Crystal & Space group & Functional & Remark & Result \\
\hline
amorphous Y46Hf21Ta18Al15 oxide & - & ML-r2SCAN+rVV10 & a learned potential made the glass & density 6.60 g/cm³ \\
bilayer LuSe3 & - & ML-r2SCAN+rVV10 & this method failed a lab check & work of separation 0.385 J/m² \\
SnCr/Al₂O₃ & - & ML-r2SCAN meta-GGA & a learned potential made the glass; this method failed a lab check & effective work function 4.41 eV \\
MgCrO(PO₄) & C2/c & ML-r2SCAN+U & without LO-TO splitting & highest zone-center phonon 1103 cm⁻¹ \\